ML estimates for known or invented materials.

When amorphous Ta55Si34Ti11 oxide is calculated with ML-DFT-r2SCAN (remark: a learned potential made the glass), the predicted gap with tail states is 3.55 eV. When Sr4Ca2AlPb2 (P-62m, No. 189) is calculated with ML-r²SCAN+rVV10, the bulk modulus is 28.3 GPa. We ran ML-r²SCAN+rVV10 on amorphous In17.4Ga16.2Al3.6Sn2.4O60.5 (remark: a learned potential made the glass) and found that its Young's modulus is 115 GPa. We ran ML-r²SCAN and PBEsol+U on GaMo4Te4Se4 (F-43m, No. 216) and found that its electronic permittivity is 13.5. We ran ML-DFT-HSE06 on I2O3 (P-1) and found that its predicted band gap is 2.29 eV. When the Gd3Nb11Al4(30-31) surface (P6/mmm, No. 191) is calculated with ML-RPBE, the adsorption energy of H by RPBE is -0.94 eV. We ran ML-DFT-r2SCAN on amorphous Si18.8Al15.6La1.8O63.8 (remark: a learned potential made the glass) and found that its formation energy is -3.03 eV/atom. When P63/mmc Be(0001) on R-3m BaGeF6(11-20), fit 3 is calculated with ML-r²SCAN+rVV10 with HSE06 band edges (remark: this method failed a lab check), the electron barrier is 2.31 eV. When BaY3Ru (P1, No. 1) is calculated with ML-DFT-r2SCAN, the formation energy is -0.13 eV/atom. When the (211) surface of MgFe2O4 (P4122) is calculated with ML-r²SCAN+U, the ionization energy is 5.59 eV. We ran ML-DFT-HSE06 on Si-site vanadium in SiSe2 (silicon diselenide) (Ibam, No. 72) (remark: further charges may be stable) and found that its transition level above valence band (0/-1) is 1.16 eV. We ran ML-DFT-HSE06 on the (112) surface of Sn6PtPbO10 (I4/mmm) (from the bulk band edges) and found that its ionization energy is 5.09 eV. When NbIr(101) on TiO2(112) (I4_1/amd) is calculated with ML-r²SCAN+rVV10 with HSE06 band edges (remark: this method failed a lab check), the electron barrier is 0.25 eV. We ran ML-r²SCAN+rVV10 with HSE06 band edges on the Co(10-10)–single-layer PtSe2 interface (remark: this method failed a lab check) and found that its electron barrier is 1.10 eV. When the Nd2RhB2(100) surface (P4/mbm, No. 127) is calculated with ML-DFT-r2SCAN, the work function is 2.86 eV. We ran ML-r²SCAN with HSE06's shift on amorphous Sc14.3Ta12.9Zn9.6O63.2 (remark: a learned potential made the glass; this method failed a lab check) and found that its predicted Tauc gap is 4.89 eV. When amorphous Sn70Zr19Si11 oxide is calculated with ML-r²SCAN+rVV10 (remark: a learned potential made the glass), the Young's modulus is 121 GPa. When a film of Bi2Te3(0001) on Te2SO7(110), fit 4 is calculated with ML-r²SCAN+rVV10 (remark: this method failed a lab check), the work of separation is 0.17 J/m². When CaCu3Ni4O12 (Im-3) is calculated with ML-DFT-HSE06, the predicted band gap is 0.00 eV. When the (01-18) surface of LaYS2 (R-3m) is calculated with ML-DFT-r2SCAN, the surface energy is 0.72 J/m2. We ran ML-DFT-r2SCAN on BaRa2YbF9 (C2/c) and found that its bulk modulus is 65 GPa. We ran an ML model of a learned potential on amorphous Si15.2La11.8Y10O63 and found that its density is 4.60 g/cm³. We ran ML-DFT-r2SCAN on Ba2YSbO6 (Fm-3m) and found that its hole mass is 2.29 m_e. When Sr at infinite dilution in Mn (manganese) (P4_132, No. 213) is calculated with ML-DFT-r2SCAN, the heat of solution from its element is 3.00 eV. We ran ML-DFT-r2SCAN on ordered Mg0.75Cd0.25O (Cmmm, No. 65) and found that its mean lattice thermal conductivity with one isotope of each element at 300 K by the Boltzmann equation in r2SCAN is 9.6 W/(m K). We ran ML-r²SCAN+rVV10 with HSE06 band edges on the Pd_i defect in ordered Mg0.25Hg0.75Se (P-43m, No. 215) (in the growth that favours it most) (remark: further charges may be stable) and found that its formation energy with Fermi level in mid gap is 0.91 eV. When Pt3PuO8 (P63mc) is calculated with ML-DFT-r2SCAN, the mean electron effective mass is 13.2 m_e. When Cs3MgInSn3 (Pm, No. 6) (at 300 K) is calculated with ML-DFT-r2SCAN, the isotopically pure lattice thermal conductivity is 0.307 W/(m K). When amorphous SiO2/HfO2 with an oxide layer of 75% W and 25% Mg is calculated with ML-DFT-r2SCAN (remark: a learned potential made the glass; this method failed a lab check; the HfO2 is largely crystalline), the threshold shift is -0.194 V. We ran ML-r²SCAN+rVV10 on the VS3(021) surface (Pmm2, No. 25) and found that its surface energy is 0.25 J/m2. When the CuZn(110)/Al-terminated γ-LiAlO2-type LiAlO2(101) interface is calculated with ML-r²SCAN+rVV10 with HSE06 band edges, the electron barrier is 3.12 eV. When Hf4NbN5 (I4/m) is calculated with ML-r²SCAN, quasi-harmonic to first order, the mean linear thermal expansion at 300 K by r2SCAN is 6.7 10⁻⁶/K.